Estimates, from a fitted model

For each compound: ML-estimated elastic stiffness constant C11 [GPa]; ML-estimated enthalpy of formation [eV atom⁻¹]; ML-estimated Young's modulus [GPa]
ordered Cd0.6Mg0.4 (P4/mbm, no. 127) is 74 -0.09 56
Fe0.09Ni0.91 is 266 -0.06 224
Fe2.85Co0.15N is 237 -0.09 175
LuAg (Pm-3m) is 114 -0.28 90
Mo3As7 is 259 -0.27 220
PdFeCo is 234 -0.10 173
Ti0.5Zn0.5B1.97 is 521 -0.58 376
Ba2O is 34.2 -1.90 15.7